{"compound": "β-Ba₂TiO₄(10-1)/monoclinic ScNbO₄(010) interface", "method": "ML-r²SCAN+rVV10", "remark": "this method failed a lab check", "interface separation energy [J/m²]": 1.2}
{"compound": "rock-salt NdN(100)/SiO₂(101) [P4₁2₁2] interface", "method": "ML-r²SCAN+rVV10", "remark": "this method failed a lab check", "interface separation energy [J/m²]": 2.1}
{"compound": "cubic Li₂Te(111)/tetragonal MgAs₄(100) interface", "method": "ML-r²SCAN+rVV10", "remark": "this method failed a lab check", "interface separation energy [J/m²]": 0.4}
{"compound": "cubic PbSe(100)/γ′-Cu₃Al(100) interface, fit 3", "method": "ML-r²SCAN+rVV10", "remark": "this method failed a lab check", "interface separation energy [J/m²]": 1.1}
{"compound": "hexagonal Zn(0001)/orthorhombic In₄Te₃(010) interface", "method": "ML-r²SCAN+rVV10", "remark": "this method failed a lab check", "interface separation energy [J/m²]": 0.3}
{"compound": "anti-Ruddlesden-Popper Ca₄P₂O(101)/orthorhombic AlInN₂(010) [wurtzite (10-10)] interface, fit 2", "method": "ML-r²SCAN+rVV10", "remark": "this method failed a lab check", "interface separation energy [J/m²]": 1.7}
{"compound": "rhombohedral CuAlO₂(01-12)/trigonal HfS₂(0001) interface", "method": "ML-r²SCAN+rVV10", "remark": "this method failed a lab check", "interface separation energy [J/m²]": 0.4}
{"compound": "trigonal SrMg₂As₂(0001)/rhombohedral CuFeO₂(01-12) interface", "method": "ML-r²SCAN+rVV10", "remark": "this method failed a lab check", "interface separation energy [J/m²]": 1.1}
{"compound": "orthorhombic NiSi(011)/orthorhombic YF₃(010) interface", "method": "ML-r²SCAN+rVV10", "remark": "this method failed a lab check", "interface separation energy [J/m²]": 0.5}
{"compound": "Fm-3m CdF2(111) on Fm-3m CoSi2(111)", "method": "ML-r²SCAN+rVV10", "remark": "this method failed a lab check", "interface separation energy [J/m²]": 1.4}
{"compound": "Fm-3m LiCl(100) on I-4 Cu2ZnSnS4(001)", "method": "ML-r²SCAN+rVV10", "remark": "this method failed a lab check", "interface separation energy [J/m²]": 0.4}
{"compound": "cubic Ca(111)/tetragonal HgCdTe₂(100) [zincblende (110)] interface", "method": "ML-r²SCAN+rVV10", "remark": "this method failed a lab check", "interface separation energy [J/m²]": 1.8}
{"compound": "cubic InSb(110)/β-Zr₂N₂S(0001) interface", "method": "ML-r²SCAN+rVV10", "remark": "this method failed a lab check", "interface separation energy [J/m²]": 0.4}
{"compound": "P4/mmm CoPt(100) on I41/amd Mg2NF(001)", "method": "ML-r²SCAN+rVV10", "remark": "this method failed a lab check", "interface separation energy [J/m²]": 1.8}
{"compound": "cubic BaTe(100)/tetragonal CuInSe₂(110) interface", "method": "ML-r²SCAN+rVV10", "remark": "this method failed a lab check", "interface separation energy [J/m²]": 0.4}
{"compound": "hcp Lu(0001)/hexagonal GaN(0001)B interface, fit 4", "method": "ML-r²SCAN+rVV10", "remark": "this method failed a lab check", "interface separation energy [J/m²]": 4.6}
{"compound": "F-43m CdSe(110) on P-4m2 HgCdTe2(001) [zincblende (100)]", "method": "ML-r²SCAN+rVV10", "remark": "this method failed a lab check", "interface separation energy [J/m²]": 0.3}
{"compound": "P213 PtAl(100) on P213 CoSi(100)", "method": "ML-r²SCAN+rVV10", "remark": "this method failed a lab check", "interface separation energy [J/m²]": 3.0}
{"compound": "cubic RuSi(110)/hexagonal BN(0001) interface", "method": "ML-r²SCAN+rVV10", "remark": "this method failed a lab check", "interface separation energy [J/m²]": 0.4}
{"compound": "Fm-3m HoTe(100) on Cmce BaB2Se6(001)", "method": "ML-r²SCAN+rVV10", "remark": "this method failed a lab check", "interface separation energy [J/m²]": 0.9}
{"compound": "hexagonal AlN(11-20)/hexagonal CuI(0001)B interface, fit 3", "method": "ML-r²SCAN+rVV10", "remark": "this method failed a lab check", "interface separation energy [J/m²]": 0.8}
{"compound": "defect chalcopyrite ZnAl₂Te₄(100)/monoclinic YTaO₄(001) interface", "method": "ML-r²SCAN+rVV10", "remark": "this method failed a lab check", "interface separation energy [J/m²]": 0.2}
{"compound": "ilmenite-type CaSnO₃(01-12)/trigonal CaZn₂As₂(10-11) interface", "method": "ML-r²SCAN+rVV10", "remark": "this method failed a lab check", "interface separation energy [J/m²]": 1.0}
{"compound": "cubic CaO(100)/cubic InP(110) interface", "method": "ML-r²SCAN+rVV10", "remark": "this method failed a lab check", "interface separation energy [J/m²]": 0.5}